Surrogate-model predictions

{"formula": "Sc2O3", "case": "vacancy-mediated La_Sc (V_Sc partner) in charge state -3, bixbyite", "xc": "surrogate r2SCAN", "migration energy [eV]": 2.8}